{"compound": "Al4Si3O12", "space_group": "I222", "method": "ML-r2SCAN", "r2SCAN-calculated ε_inf": 2.79}
{"compound": "PdK₂H₆", "space_group": "Fm3̄m", "method": "ML-HSE06", "electronic part of the relative permittivity (εel)": 2.76}